Estimated by a model fitted to DFT

Calculations on Ag2SiO3(011)/MgF2(100) with ML-estimated r2SCAN+rVV10 yield an interface separation energy of 0.75 J m⁻².
With ML-estimated r2SCAN+rVV10, we obtain for Bi12SiO20(110)/AgSbF6(110) an interface separation energy of 0.55 J m⁻².
With ML-estimated r2SCAN+rVV10, we obtain for Li2Te(110)/ZnWO4(010) an interface separation energy of 0.54 J m⁻².
Calculations on TlAlF4(001)/KI(110) with ML-estimated r2SCAN+rVV10 yield an interface separation energy of 0.21 J m⁻².
Calculations on SrTiO3(100)/LaN(100) with ML-estimated r2SCAN+rVV10 yield an interface separation energy of 3.36 J m⁻².
With ML-estimated r2SCAN+rVV10, we obtain for TaNi3(010)/Al2Ge2O7(100) (remark: this method failed a lab check: work of separation) an interface separation energy of 2.28 J m⁻².
Calculations on Cs2PtCl6(110)/Li2S(110) with ML-estimated r2SCAN+rVV10 yield an interface separation energy of 0.24 J m⁻².
Calculations on Fm-3m InTe(100) on Pm-3m PaIr3(100) with ML-estimated r2SCAN+rVV10 yield an interface separation energy of 2.57 J m⁻².
Calculations on PtSe2(0001)/BaPd(010) with ML-estimated r2SCAN+rVV10 yield an interface separation energy of 1.04 J m⁻².
With ML-estimated r2SCAN+rVV10, we obtain for BaB2Se6(001)/AlGaAs2(001) [zincblende (100)] an interface separation energy of 0.27 J m⁻².
Calculations on Nb5Se4(110)/Ti2N(111) with ML-estimated r2SCAN+rVV10 yield an interface separation energy of 2.38 J m⁻².
Calculations on Zn2SnO4(001) [spinel (100)]/Bi2GeO5(100) with ML-estimated r2SCAN+rVV10 yield an interface separation energy of 1.51 J m⁻².
Calculations on Nb2C(100)/MnTiO3(10-14) with ML-estimated r2SCAN+rVV10 (remark: this method failed a lab check: work of separation) yield an interface separation energy of 2.44 J m⁻².
Calculations on rhombohedral Ga2O3(01-12)/rhombohedral LaAlO3(11-20) with ML-estimated r2SCAN+rVV10 yield an interface separation energy of 1.35 J m⁻².
With ML-estimated r2SCAN+rVV10, we obtain for Pr2O2Te(101)/AlF3(01-12) an interface separation energy of 0.39 J m⁻².
With ML-estimated r2SCAN+rVV10, we obtain for CoSi2(110)/NiF2(110) (remark: this method failed a lab check: work of separation) an interface separation energy of 1.07 J m⁻².
Calculations on Pt2Si(100)/K2SnCl6(110) with ML-estimated r2SCAN+rVV10 (remark: this method failed a lab check: work of separation) yield an interface separation energy of 0.39 J m⁻².
Calculations on P63mc AlN(10-10) on Fd-3m ZnRh2O4(100) with ML-estimated r2SCAN+rVV10 yield an interface separation energy of 2.54 J m⁻².
With ML-estimated r2SCAN+rVV10, we obtain for Mo(100)/V5Si3(100) an interface separation energy of 5.08 J m⁻².
Calculations on CsAgO(100)/AgCu2PS4(110) with ML-estimated r2SCAN+rVV10 yield an interface separation energy of 0.61 J m⁻².
Calculations on Ti2Se(010)/ZnWO4(110) with ML-estimated r2SCAN+rVV10 (remark: this method failed a lab check: work of separation) yield an interface separation energy of 2.6 J m⁻².
Calculations on LaMg3(111)/Si(100) with ML-estimated r2SCAN+rVV10 (remark: this method failed a lab check: work of separation) yield an interface separation energy of 2.75 J m⁻².
With ML-estimated r2SCAN+rVV10, we obtain for Sm(0001)/Li3Sb(100) (remark: this method failed a lab check: work of separation) an interface separation energy of 1.17 J m⁻².
Calculations on Im-3m Mo(110) on R-3c LaAlO3(11-20) with ML-estimated r2SCAN+rVV10 (remark: this method failed a lab check: work of separation) yield an interface separation energy of 1.83 J m⁻².